Machine-learning estimates, not calculations

Within estimated r2SCAN+rVV10, R-3m Ba3V2O8 (0001) on a P2/c MgWO4 (010) substrate is found to have a work of separation of 0.55 J/m².